Rough figures, taken from calculations and perturbed at random

fcc Pt, Mn_Pt with a neighbouring V_Pt by approximate r2SCAN (remark: In r2SCAN the guest polarises the host, so that the supercell has 16 Bohr magnetons at the lowest form, and 8 at the saddle) -> migration barrier (in all three dimensions) 1.14 eV